In place of calculations or measurements, all entries below give a machine-learned model's estimate of what the named method would yield. Some random noise has been added.

Going by ML-HSE06, the defect-defect binding energy for single-layer MoTe₂ with Mn at a site normally held by Te sitting right next to the Al-on-Te substitution (remark: all defects neutral) should be 1.48 eV.
For Cr on Ga's site next to Cr on Zn's site in InGaZnO4 (P2/m, an ordered alloy), the E_bind for neutral defects (positive if bound) expected from ML-HSE06 is 0.40 eV.
Evaluating the E_bind (neutral defects, energy cost of separating the pair) for a pair made of a Nb interstitial and a B-on-Hf substitution in monoclinic HfO2 (P21/c) with ML-HSE06 gives 6.26 eV.
For the Pd adatom and one P atom in place of a host S atom on neighbouring sites in single-layer MoS₂, the pair binding strength (energy by which the neutral pair lies below its separate neutral constituents) expected from ML-HSE06 is 2.2 eV.
For a system consisting of a W–Pt defect pair (W_C–Pt_i) in C (Fd-3m, #227), the ML-HSE06 binding energy Eb for neutral defects (positive means attraction) is 6.2 eV.
